| Formula | Space group | System | Theory | Remark | Result |
|---|---|---|---|---|---|
| Ag<sub>2</sub>CdSiSe<sub>4</sub> | I-42m | antisite Cd on the Si sublattice | ML-r2SCAN+rVV10 with HSE06 band edges | further charges may be stable | trap level E<sub>t</sub> − E<sub>v</sub> (0/-) 0.35 eV |
| Ta11Co7Ru14W3 | P3m1 | neutral Co vacancy, Co-rich | ML-r2SCAN | - | formation enthalpy 1.75 eV |
| Mo3Si on 6H-SiC(0001) | - | - | ML-r2SCAN | - | γ<sub>int</sub> 2.26 J m-2 |
| Cd2(SeO3)F2 | Pnma | - | ML-HSE06 | - | estimated E<sub>g</sub> 5.16 eV |
| BeLaAgSe<sub>2</sub>S | Cmcm | - | ML-r2SCAN+rVV10 | without LO-TO splitting | highest-frequency Γ mode without LO–TO splitting 546 cm-1 |
| Al<sub>0.87</sub>Sr<sub>0.09</sub>Hf<sub>0.04</sub>O<sub>1.475</sub> glass | - | - | ML-r2SCAN | a learned potential made the glass | static dielectric constant ε<sub>0</sub> 9.3 |
| Cu4Au3Al | I4/mmm | - | ML-r2SCAN, from the Fermi surface | - | ⟨ω<sub>p</sub>⟩ 7.32 eV |
| Ba5SrO6 | C2/m | La on Ba's site, in the growth that favours it most | ML-r2SCAN with HSE06 band edges | further charges may be stable | defect formation energy at mid-gap -1.93 eV |
| GaTe monolayer supported on Co(0001) | - | - | ML-r2SCAN+rVV10 | - | energy per unit area to separate the interface into unrelaxed slabs 0.98 J m-2 |
| a-ZrO<sub>2</sub> with a Ni<sub>3</sub>Al metal gate | - | - | ML-r2SCAN | a learned potential made the glass; this method failed a lab check | effective work function (EWF) 4.17 eV |
| Mg<sub>27</sub>Te<sub>23</sub>S<sub>4</sub> | F-43m | - | ML-r2SCAN | - | estimated E<sub>g</sub> 2.57 eV |
| YCu<sub>2</sub>/β-Ga<sub>2</sub>O<sub>3</sub>(100) interface | - | - | ML-r2SCAN with HSE06 band edges | this method failed a lab check | electron Schottky barrier 0.08 eV |
| Fe<sub>8</sub>Zn | I4/mmm | (001) slab | ML-r2SCAN | - | E<sub>vac</sub> − E<sub>F</sub> 3.86 eV |
| AgSbF6 | P-31c | Se on F's site | ML-r2SCAN with HSE06 band edges | further charges may be stable | trap level E<sub>t</sub> − E<sub>v</sub> (+/0) 1.28 eV |
| PtSe<sub>2</sub> monolayer supported on Al(100) | - | - | ML-r2SCAN+rVV10 | - | energy per unit area to separate the interface into unrelaxed slabs 0.62 J m-2 |
| Hf2SeP | P63/mmc | - | ML-r2SCAN | - | modulus of rigidity (G) 75 GPa |
| PdIn/Si(001) interface | - | - | ML-r2SCAN with HSE06 band edges | this method failed a lab check | electron Schottky barrier 0.64 eV |
| CaAu<sub>4</sub>Al | F-43m | - | ML-r2SCAN | - | formation enthalpy -0.41 eV atom⁻¹ |
| amorphous Ge55Ga14S31 | - | - | an ML model of a learned potential | - | mass per unit volume 4.19 g cm⁻³ |
| GaS monolayer supported on Ir(110) | - | - | ML-r2SCAN+rVV10 | - | energy per unit area to separate the interface into unrelaxed slabs 1.43 J m-2 |
| Mg3Ti2O7 | Cmcm | (001) surface | ML-r2SCAN | - | VBM depth below vacuum 6.67 eV |
| Te<sub>0.65</sub>B<sub>0.27</sub>Si<sub>0.08</sub>O<sub>1.865</sub> glass | - | - | ML-r2SCAN | a learned potential made the glass | static dielectric constant ε<sub>0</sub> 15.5 |
| CaTbGe<sub>3</sub> | P2<sub>1</sub>/m | - | ML-r2SCAN | 4f levels left out | estimated E<sub>g</sub> 0.00 eV |
| P6222 NbGe2(0001) on P-3m1 ZrSe2(0001) | - | - | ML-r2SCAN+rVV10 with HSE06 band edges | this method failed a lab check | electron Schottky barrier 0.16 eV |